Estimates, from a fitted model

# ML-estimated band gap E_g [eV]; ML-estimated bulk modulus [GPa]; ML-estimated linear expansion coefficient [ppm/K]
Cs1 K2 Se4 V1 (Fddd) | 1.8 16.1 30
Ba3Ta2Zn0.6Cd0.4O9 | 4.3 140 10
La0.65Nd0.35AsS | 0.9 81 13
Br3 C2 Cu1 N1 | 2.6 11.1 25
Zn0.1Cd0.9As2 | 1.0 46.2 7.0
K2 Na1 S2 | 2.5 24.7 29
Gd0.38Ca0.62MnO3 | 1.6 183 11
B4 Fe3 O12 Y1 | 2.6 177 7.1